monoclinic As₃SbSi₂Zn₂ (#5), Li_Zn / ML-DD-RSH-CAM (remark: further charges may be stable) / (0/-1) level relative to the valence band maximum 0.0 eV
monoclinic Bi₂F₂K₂O₉S₃ (#8), potassium vacancy migration, ion charge: 1, path: the easiest / ML-r2SCAN on a learned potential's paths / diffusion energy barrier 0.8 eV
rhombohedral P₂Se₆Sr₂ (#148), Se_Sr / ML-r2SCAN+rVV10 with HSE06 band edges (remark: further charges may be stable) / (0/-1) level relative to the valence band maximum 1.8 eV
amorphous SiO2/HfO2 with an oxide layer of 50% Sc and 50% Te / ML-DFT (r2SCAN) (remark: a learned potential made the glass; this method failed a lab check; the HfO2 is largely crystalline) / ΔVth -0.48 V
Sc10Zn8CoPt (P2/m) / ML-DFT (r2SCAN) / estimated Eg 0.0 eV
triclinic AsNaO₅Te (1 1 1) surface (#2) / ML-DFT (r2SCAN) / VBM depth below vacuum 6.6 eV
hexagonal AsSbTa₂ (#194) / ML-DFT (r2SCAN) / ΔHf -0.3 eV atom⁻¹
triclinic Bi₁₅K₆O₄₄Pt₃ (#1) / ML-DFT (r2SCAN) / estimated Eg 0.0 eV
amorphous Zr48Ti43La9 oxide / ML-r2SCAN+rVV10 (remark: a learned potential made the glass) / Young's modulus 125 GPa
CaZr0.25Sn0.75O3/KNb0.5Sb0.5O3 on LaScO3(001) / an ML model of a dielectric-dependent hybrid + SOC (remark: this method failed a lab check) / ΔEv (CaZr₀.₂₅Sn₀.₇₅O₃ relative to KNb₀.₅Sb₀.₅O₃) -0.4 eV
trigonal Al₁₂Au₃GaRh₁₀Sc (#164) / ML-DFT (r2SCAN) / ΔHf -0.9 eV atom⁻¹
tetragonal AsLi₂RbSe₄ (#121) / ML-r2SCAN+rVV10 / bulk modulus 24 GPa
monoclinic Mo₆O₂₀Zr (#12), molybdenum vacancy migration, ion charge: 3, path: the easiest / ML-HSE06 on a learned potential's paths / diffusion energy barrier 2.3 eV
a-Te₀.₅₃Al₀.₃₉Ag₀.₀₈ / ML-r2SCAN+rVV10 (remark: a learned potential made the glass) / Young's modulus 38 GPa
monoclinic holmium tantalate (#15), W_Ta / ML-r2SCAN with HSE06 band edges (remark: further charges may be stable; 4f levels left out) / (+1/0) level relative to the valence band maximum 3.9 eV
orthorhombic C₂₄H₂₆N₆O₄ (#18) / ML-r2SCAN+rVV10 / estimated Eg 3.0 eV